Approximate values: calculated results with some random noise added.

The entry for the N-Mg pair (N$_\text{O}$–Mg$_\text{Sc}$) in C-type scandia records the approximate DFT (r2SCAN) E$_b$ ((Mg$_\text{Sc}$–N$_\text{O}$)[1−] formed from Mg$_\text{Sc}$[1−] + N$_\text{O}$[0], positive = bound) as about 0.0 eV.
The short answer is that the approximate hybrid DFT (HSE06) E$_b$ (Fermi level at the host's own trapped hole's level, positive = bound) for the Ga-Al pair (Ga$_\text{In}$–Al$_\text{In}$) in cubic indium(III) oxide is 0.23 eV.
For the E$_b$ ((W$_\text{In}$–Zn$_\text{Ga}$)[1+] formed from W$_\text{In}$[2+] + Zn$_\text{Ga}$[1−], positive = bound) of W on In's site next to Zn on Ga's site in InGaZnO4 (P2/m, an ordered alloy), approximate DFT (r2SCAN) yields about 0.52 eV.
When the S-Mg pair (S$_\text{N}$–Mg$_\text{B}$) in cubic boron nitride is treated with approximate PBE0, the E$_b$ ((Mg$_\text{B}$–S$_\text{N}$)[0] formed from Mg$_\text{B}$[1−] + S$_\text{N}$[1+], positive = bound) is about 0.1 eV.
For Fe on Ga's site next to Li on Ga's site in wurtzite GaN (P63mc), we find the approximate hybrid DFT (HSE06) E$_b$ ((Fe$_\text{Ga}$–Li$_\text{Ga}$)[0] formed from Fe$_\text{Ga}$[0] + Li$_\text{Ga}$[0], positive = bound) to be 1.01 eV.
We consider the H-Sn pair (H$_\text{i}$–Sn$_\text{C}$) in diamond (carbon), for which the approximate DFT (r2SCAN) E$_b$ ((Sn$_\text{C}$–H$_\text{i}$)[1−] formed from Sn$_\text{C}$[0] + H$_\text{i}$[1−], positive = bound) is about -0.09 eV.
Approximate PBE0 predicts the E$_b$ ((Ga$_\text{Al}$–Ga$_\text{Al}$)[1+] formed from Ga$_\text{Al}$[0] + Ga$_\text{Al}$[1+], positive = bound) for the Ga-Ga pair (Ga$_\text{Al}$–Ga$_\text{Al}$) in sapphire (aluminum oxide) to be 0.13 eV.
If approximate hybrid DFT (HSE06) is used for the H-Zr pair (H$_\text{i}$–Zr$_\text{Al}$) in AlN (aluminum nitride), the resulting E$_b$ ((Zr$_\text{Al}$–H$_\text{i}$)[1−] formed from Zr$_\text{Al}$[0] + H$_\text{i}$[1−], positive = bound) is 0.84 eV.
Our approximate DFT (r2SCAN) estimate of the E$_b$ ((Al$_\text{Hf}$–Y$_\text{Hf}$)[2+] formed from Al$_\text{Hf}$[1+] + Y$_\text{Hf}$[1+], positive = bound) for the Y-Al pair (Y$_\text{Hf}$–Al$_\text{Hf}$) in HfO$_2$ (hafnia) (Pca2$_1$) (remark: the host may rearrange around Al_Hf–Y_Hf(+2); the host may rearrange around Al_Hf(+1); the host may rearrange around Y_Hf(+1)) is about 0.79 eV.
For the Y-La pair (Y$_\text{Zr}$–La$_\text{Hf}$) in ordered Hf$_{0.5}$Zr$_{0.5}$O$_2$ (Pc, an ordered alloy) (remark: the host may rearrange around La_Hf–Y_Zr(+2); the host may rearrange around La_Hf(+2); the host may rearrange around Y_Zr(+1)), the E$_b$ (Fermi level at the host's own trapped hole's level, positive = bound) at the approximate hybrid DFT (HSE06) level of theory is 0.6 eV.
For the E$_b$ ((C$_\text{O}$–In$_\text{Hf}$)[3−] formed from C$_\text{O}$[2−] + In$_\text{Hf}$[1−], positive = bound) of the In-C pair (In$_\text{Hf}$–C$_\text{O}$) in monoclinic hafnia, approximate hybrid DFT (HSE06) yields about -0.2 eV.
Going by approximate DFT (r2SCAN), the E$_b$ ((Sn$_\text{Si}$–V$_\text{Si}$)[0] formed from Sn$_\text{Si}$[0] + V$_\text{Si}$[0], positive = bound) for the vacancy-Sn pair (V$_\text{Si}$–Sn$_\text{Si}$) in α-quartz silica (remark: Sn_Si–v_Si(0) may not be converged; Sn_Si–v_Si can rearrange into a lower defect) should be 1.79 eV.
In the case of the H-Mg pair (H$_\text{i}$–Mg$_\text{Ga}$) in GaN (gallium nitride), the E$_b$ ((Mg$_\text{Ga}$–H$_\text{i}$)[0] formed from Mg$_\text{Ga}$[1−] + H$_\text{i}$[1+], positive = bound) from approximate hybrid DFT (HSE06) is about 1.37 eV.
With exchange and correlation described by approximate hybrid DFT (HSE06), the E$_b$ ((Mg$_\text{Zr}$–Ta$_\text{Zr}$)[2−] formed from Mg$_\text{Zr}$[2−] + Ta$_\text{Zr}$[0], positive = bound) for the Ta-Mg pair (Ta$_\text{Zr}$–Mg$_\text{Zr}$) in baddeleyite (zirconium dioxide) is 0.28 eV.
Applied to the H-Mg pair (H$_\text{i}$–Mg$_\text{Ga}$) in GaAs (gallium arsenide), approximate hybrid DFT (HSE06) gives the E$_b$ ((Mg$_\text{Ga}$–H$_\text{i}$)[0] formed from Mg$_\text{Ga}$[1−] + H$_\text{i}$[1+], positive = bound) as 0.45 eV.
The value we adopt for the approximate DFT (r2SCAN) E$_b$ ((V$_\text{Ti}$–H$_\text{i}$)[1+] formed from V$_\text{Ti}$[0] + H$_\text{i}$[1+], positive = bound) of the H-vacancy pair (H$_\text{i}$–V$_\text{Ti}$) in anatase titanium dioxide (remark: the host may rearrange around v_Ti–H_i(+1); the host may rearrange around v_Ti(0)) is about 0.60 eV.
The entry for the H-La pair (H$_\text{i}$–La$_\text{Ca}$) in fluorite calcium fluoride (remark: La_Ca–H_i(+2) is lower with its parts further apart) records the approximate DFT (r2SCAN) E$_b$ ((La$_\text{Ca}$–H$_\text{i}$)[2+] formed from La$_\text{Ca}$[1+] + H$_\text{i}$[1+], positive = bound) as about -1.24 eV.
